Machine-learning estimates, not calculations

ML-predicted HSE06 predicts that the Be_Si-Hf_Si pair in α-quartz SiO2 (P3221) (remark: shallow levels aren't counted) has a ε(+1/0) − E_V of 0.06 eV.
ML-estimated HSE06 gives Sc on Ga's site next to W on Ga's site in α-GaN (remark: shallow levels aren't counted) a ε(+3/+2) above the valence band maximum of 1.21 eV.
ML-estimated HSE06 gives Re on the Ga sublattice paired with one Mg atom in place of a host Ga atom at nearest-neighbour distance in β-Ga2O3 (remark: shallow levels aren't counted) a transition level above valence band (+1/0) of 2.9 eV.
estimated HSE06 predicts that one Mg atom in place of a host Si atom immediately neighbouring Se on the Si sublattice in diamond cubic Si (Fd-3m) (remark: shallow levels aren't counted) has a transition level above valence band (+1/0) of 0.08 eV.
ML-predicted HSE06 predicts that a single N interstitial adjacent to Sn substituting for Hf in monoclinic HfO2 (remark: shallow levels aren't counted) has a transition level above valence band (-3/-5) of 5.12 eV.
estimated HSE06 predicts that substitutional C on the Zn sublattice next to a Si_Zn substitution in zinc-blende ZnTe (remark: shallow levels aren't counted) has a transition level above valence band (+2/0) of 1.14 eV.
ML-predicted HSE06 gives an interstitial Cu atom with W occupying one Mo site as its nearest neighbour in 2H-MoS2 (remark: shallow levels aren't counted) a transition level above valence band (0/-1) of 1.42 eV.
estimated HSE06 gives the Li_In-Na_In complex in InGaZnO4 (P2/m) (an ordered alloy) (remark: shallow levels aren't counted) a E(-2/-3) − E_VBM of 1.57 eV.
ML-predicted HSE06 predicts that substitutional B on the Zn site adjacent to the Sb_Zn substitutional defect in wurtzite ZnO (remark: shallow levels aren't counted) has a ε(+3/+2) − E_V of 1.18 eV.
ML-predicted HSE06 predicts that a complex of Au in place of one Ge atom and an extra, interstitial H atom in diamond-cubic Ge (remark: shallow levels aren't counted) has a ε(0/-1) − E_V of 0.36 eV.
surrogate HSE06 gives the La-on-Si substitution as a nearest neighbour of an extra Be atom between lattice sites in orthorhombic Si2N2O (remark: shallow levels aren't counted) a transition level above valence band (+1/-1) of 4.88 eV.
ML-estimated HSE06 predicts that a nearest-neighbor pair of a vacancy on the carbon site and niobium replacing a carbon atom in C (Fd-3m) (remark: shallow levels aren't counted) has a ε(-1/-2) − E_V of 4.44 eV.
ML-estimated HSE06 gives Sr on In's site next to a vacancy of In in bixbyite In2O3 (Ia-3) (remark: shallow levels aren't counted) a (+1/0) level measured from the valence band maximum of 1.05 eV.
estimated HSE06 gives the Fe_i defect adjacent to a single N atom replacing O in rutile SnO2 (P42/mnm) (remark: shallow levels aren't counted) a location of ε(+5/+3) above the valence band edge of 0.02 eV.
ML-HSE06 predicts that a nearest-neighbor pair of a Sc atom occupying a W site and Re on the W site in bulk 2H-WSe2 (remark: shallow levels aren't counted) has an energy of the 0/-1 transition above the valence band top of 0.24 eV.
surrogate HSE06 predicts that substitutional Mn on the Ti sublattice paired with a vacancy on the O site in anatase TiO2 (I41/amd) (remark: shallow levels aren't counted) has a position of the +3/+2 level above the VBM of 1.19 eV.
ML-estimated HSE06 predicts that an extra K atom between lattice sites and Ge substituting for Zn on neighbouring sites in zinc-blende ZnS (F-43m) (remark: shallow levels aren't counted) has a ε(+3/+1) above the valence band maximum of 1.19 eV.
estimated HSE06 gives the 1NN complex of the Zr_Ge substitutional defect with a single Se atom replacing O in rutile GeO2 (remark: shallow levels aren't counted) a position of the +4/+2 level above the VBM of 0.34 eV.
ML-HSE06 hybrid DFT predicts that interstitial vanadium complexed with B substituting for C in 4H-SiC (remark: shallow levels aren't counted) has a transition level above valence band (+1/0) of 2.11 eV.
ML-estimated HSE06 predicts that the Sc_Zr-W_Zr pair in monoclinic ZrO2 (P21/c) (remark: shallow levels aren't counted) has a -1/-2 level, VBM-referenced of 5 eV.
ML-estimated HSE06 gives the N_B substitutional defect paired with Si on the B sublattice at nearest-neighbour distance in bulk hexagonal BN (remark: shallow levels aren't counted) a +1/0 ionization level above the VBM of 3.1 eV.
ML-predicted HSE06 predicts that a nearest-neighbor pair of a Mn interstitial and an In atom occupying an Al site in alpha-Al2O3 (R-3c) (remark: shallow levels aren't counted) has a transition level above valence band (+1/0) of 5.27 eV.
ML-predicted HSE06 gives Li on Zr's site next to Sc on Si's site in zircon (ZrSiO4) (remark: shallow levels aren't counted) a transition level above valence band (+1/0) of 0.5 eV.
estimated HSE06 gives a Ca_Sc substitution next to Sn at a Sc site in cubic Sc2O3 (Ia-3) (remark: shallow levels aren't counted) a ε(0/-2) above the valence band maximum of 4.59 eV.